Machine-learning estimates for real and hypothetical materials (not calculations):

Within an ML model of the study of a defect (r2SCAN+rVV10, against HSE06's band edges, with one trapped carrier's self-interaction removed), a Be_Al center in CdInAlSe4 [I-4, no. 82] (remark: further charges may be stable) is found to have a defect formation energy at mid-gap under the most favorable growth conditions of 0.6 eV.

Within an ML model of the study of a defect (r2SCAN, against HSE06's band edges), a Na_i center in Cu2HgGeS4 [Pmn2_1, no. 31] (remark: further charges may be stable) is found to have a defect formation energy at mid-gap under the most favorable growth conditions of 1.5 eV.

Within ML-r2SCAN+rVV10 with HSE06 band edges, a Vac_Zn center in Mg3Zn21Ge2Te24S4 [P-1, no. 2] (at the chemical potential limit most favorable to the defect) (remark: further charges may be stable) is found to have a defect formation energy at mid-gap of 0.9 eV.

Within ML-r2SCAN with HSE06 band edges, interstitial H in Cu2MgSiS4 [Pmn21] (in the growth that favours it most) (remark: further charges may be stable) is found to have a defect formation energy at mid-gap of 1.9 eV.

Within ML-r2SCAN with HSE06 band edges, a C_As center in PtSi3As2 [P1, no. 1] (at the chemical potential limit most favorable to the defect) (remark: further charges may be stable) is found to have a defect formation energy at mid-gap of 2.1 eV.

Within ML-r2SCAN with HSE06 band edges, Te on As's site in Ti2Ir2AlAs [Pm] (in the growth that favours it most) (remark: further charges may be stable) is found to have a defect formation energy at mid-gap of 0.3 eV.

Within an ML model of the study of a defect (r2SCAN, against HSE06's band edges), interstitial Ag in HfGeO4 [I41/a] (remark: further charges may be stable) is found to have a defect formation energy at mid-gap under the most favorable growth conditions of 6.9 eV.

A Hf_Si center in GeSi [F-43m, no. 216] (at the chemical potential limit most favorable to the defect) was studied in ML-r2SCAN with HSE06 band edges (remark: further charges may be stable), where its defect formation energy at mid-gap equals 3.3 eV.

Within ML-r2SCAN with HSE06 band edges, a Nb_Si center in Cu2ZnSiS4 (CZSiS) [I-42m, no. 121] (at the chemical potential limit most favorable to the defect) (remark: further charges may be stable) is found to have a defect formation energy at mid-gap of 1.8 eV.

A C_N center in Zn2SnGeN4 [Pmn2_1, no. 31] was studied in an ML model of the study of a defect (r2SCAN, against HSE06's band edges) (remark: further charges may be stable), where its defect formation energy at mid-gap under the most favorable growth conditions equals 3.0 eV.

Within ML-r2SCAN with HSE06 band edges, a Vac_Ca center in Ca3BN3 [P6_3/m, no. 176] (at the chemical potential limit most favorable to the defect) (remark: further charges may be stable) is found to have a defect formation energy at mid-gap of 4.1 eV.

A P_S center in Sn8Te7S [P-1, no. 2] (at the chemical potential limit most favorable to the defect) was studied in ML-r2SCAN+rVV10 with HSE06 band edges (remark: further charges may be stable), where its defect formation energy at mid-gap equals 0.2 eV.